Machine-learning estimates, not calculations

Ti6Ge5(011)/orthorhombic CsPbBr3(010) by ML-estimated r2SCAN+rVV10 (remark: this method failed a lab check: work of separation) → W_sep 1.34 J m-2
ScPtSb(110)/RbLaO2(10-14) by ML-estimated r2SCAN+rVV10 → W_sep 0.84 J m-2
Sc3InN(111)/HfB2(0001) by ML-estimated r2SCAN+rVV10 → W_sep 5.64 J m-2
Fm-3m LaSe(100) on P6/mmm ThIr5(10-10) by ML-estimated r2SCAN+rVV10 → W_sep 2.76 J m-2
Cu2MgSiS4(010)/Rb2PtS2(001) by ML-estimated r2SCAN+rVV10 → W_sep 0.38 J m-2
HfS2(0001)/Cu2CdGeTe4(001) by ML-estimated r2SCAN+rVV10 → W_sep 0.33 J m-2
Fm-3m Co2FeAl(110) on Pm-3m BaSnO3(100) by ML-estimated r2SCAN+rVV10 (remark: this method failed a lab check: work of separation) → W_sep 2.05 J m-2
hexagonal NbN(10-10)/BaPbO3(121) by ML-estimated r2SCAN+rVV10 (remark: this method failed a lab check: work of separation) → W_sep 1.98 J m-2
Pt2Si(100)/TiB2(10-12) by ML-estimated r2SCAN+rVV10 → W_sep 3.76 J m-2
Ti3SiC2(0001)/Cu3Al(100) by ML-estimated r2SCAN+rVV10 → W_sep 4.14 J m-2
VRh3(110)/ZrW2(100) by ML-estimated r2SCAN+rVV10 → W_sep 6.1 J m-2
ZrGe2(010)/Y4C5(100) by ML-estimated r2SCAN+rVV10 → W_sep 2.03 J m-2